Predictions of a model fitted to DFT for known or invented materials (not simulated directly):

compound	symmetry	case	method	remark	result
Pd(110)/SnS2 monolayer	-	-	ML-r2SCAN+rVV10	-	ideal work of separation (unrelaxed) 1.96 J/m²
La4GeP2	I-42d	(112) surface plane	ML-r2SCAN+rVV10	-	work function 2.78 eV
CuAu2TiSe4	P21/m	neutral Se vacancy, Se-rich	ML-r2SCAN+rVV10	-	energy of formation 1.20 eV
Cu with Sb in solid solution (850 K)	-	-	ML-DFT (r2SCAN)	-	GB segregation free energy -0.71 eV
Mn2Ni3Ge3	P63/mmc	-	ML-DFT (r2SCAN)	-	estimated electronic band gap 0.00 eV
Hf0.7Sc0.3O1.85/4H-SiC insulator-semiconductor interface	-	-	ML-r2SCAN with hybrid band edges	a learned potential made the glass; this method failed a lab check	conduction band offset (insulator relative to the semiconductor) 0.80 eV
BaCrTe2	P4/nmm	(100) surface	ML-DFT (r2SCAN)	-	work function 3.64 eV
glassy Co–Lu–Si (65 at.% Co, 21 at.% Lu and 14 at.% Si)	-	-	ML-DFT (r2SCAN)	a learned potential made the glass	mass density 9.46 g cm⁻³
amorphous Si38Al37Sc25 oxide	-	-	ML-DFT (r2SCAN)	a learned potential made the glass	ΔE_f -3.17 eV per atom
Si–Se–S glass (20 at.% Si, 74 at.% Se and 6 at.% S)	-	-	ML-r2SCAN+D3	a learned potential made the glass	estimated bandgap without tail states 1.95 eV
amorphous SiO2/HfO2 with an oxide layer of 75% Ga and 25% Ba	-	-	ML-DFT (r2SCAN)	a learned potential made the glass; this method failed a lab check; the HfO2 is largely crystalline	shift in threshold voltage -0.409 V
AlMo(PO4)3	R-3	(10-14) surface plane	ML-DFT (r2SCAN)	-	surface energy 0.88 J/m²
CaRh2B2O	I4/mmm	(001) surface	ML-DFT (r2SCAN)	-	surface energy 1.25 J/m²
double-layer GePTe	-	-	ML-r2SCAN+rVV10	this method failed a lab check	work of adhesion (W_ad) 0.292 J/m²
AgHgBeAlSe4	Pc	carriers: holes	ML-HSE06 with spin-orbit coupling where it matters, averaged at 300 K, over all directions	-	⟨m_h*⟩ (HSE06) 0.94 mₑ
TiTaO4	Cm	(010) surface plane, from the bulk band edges	ML-hybrid DFT (HSE06)	-	VBM depth below vacuum 4.98 eV